These calculated values have been blurred a little, so none is exact.

System: a fluorine–fluorine defect pair (F(i)–F(i)) in alpha-quartz silicon dioxide (remark: the host may rearrange around F_i–F_i(0)); functional: approximate DFT-HSE06; metastable transition level below conduction band (0/-1): 4.03 eV.
The approximate DFT-HSE06 result for the metastable transition level below conduction band (+1/0) of a tin–magnesium defect pair (SnSi–MgSi) in α-quartz silicon dioxide (#154) (remark: the host may rearrange around Mg_Si–Sn_Si(0)) is 8.08 eV.
The approximate DFT-HSE06 metastable transition level below conduction band (+2/+1) for a hydrogen–nitrogen defect pair (H(i)–N(O)) in rutile germania (#136) is 3.3 eV.
Estimated metastable transition level below conduction band (+1/0) for a selenium vacancy (VSe) in zinc-blende ZnSe (#216) (approximate DFT-HSE06): about 1.16 eV.
The approximate DFT-HSE06 number for the metastable transition level below conduction band (-1/-2) of C on O's site next to Ga on Hf's site in HfZrO4 (Pc, an ordered alloy) is about 2.31 eV.
The approximate DFT-HSE06 result for the metastable transition level below conduction band (0/-1) of Y on La's site next to Zr on La's site in hexagonal La2O3 (P-3m1) is about 1.09 eV.
For a vacancy–hafnium defect pair (VSi–HfSi) in alpha-quartz silicon dioxide (#154) (remark: Hf_Si–v_Si(-4) can rearrange into a lower defect; Hf_Si–v_Si(-4) has rearranged away from the named sites; Hf_Si–v_Si(-4) may not be converged; Hf_Si–v_Si can rearrange into a lower defect), the approximate DFT-HSE06 metastable transition level below conduction band (-3/-4) is about 1.99 eV.
The metastable transition level below conduction band (0/-1) for an yttrium–silicon defect pair (YLa–SiLa) in hexagonal lanthana (#164) (remark: Si_La–Y_La(-1) has rearranged away from the named sites; the host may rearrange around Si_La–Y_La(-1)), according to approximate DFT-HSE06, is 0.89 eV.
We report the approximate DFT-HSE06 metastable transition level below conduction band (+1/0) for a carbon–aluminum defect pair (CO–AlZr) in m-zirconium dioxide as 1.55 eV.
Going by approximate DFT-HSE06, the metastable transition level below conduction band (-1/-2) for B on Be's site in wurtzite BeO (P63mc) should be about 0.58 eV.
For a system consisting of a substitutional carbon impurity at the lanthanum site (CLa) in hexagonal lanthana (remark: C_La can rearrange into a lower defect), the approximate DFT-HSE06 metastable transition level below conduction band (+1/0) is 1.0 eV.
[approximate DFT-HSE06] The metastable transition level below conduction band (-1/-2) for an oxygen–germanium defect pair (O(i)–Ge(Y)) in cubic yttria (#206) (remark: Ge_Y–O_i(-1) is lower with its parts further apart) is 1.03 eV.
The approximate DFT-HSE06 functional places the metastable transition level below conduction band (+3/+2) for a magnesium–carbon defect pair (MgHf–CO) in monoclinic ordered Hf0.5Zr0.5O2 (#7, ordered alloy structure) at 3.33 eV.
In this work, the metastable transition level below conduction band (+2/+1) for a sulfur–indium defect pair (SO–InGa) in beta-gallium(III) oxide (#12) at the approximate DFT-HSE06 level is about 2.33 eV.
Approximate DFT-HSE06 | a nitrogen–nitrogen defect pair (NO–NO) in monoclinic hafnia (#14) | metastable transition level below conduction band (-1/-2) | about 3.63 eV
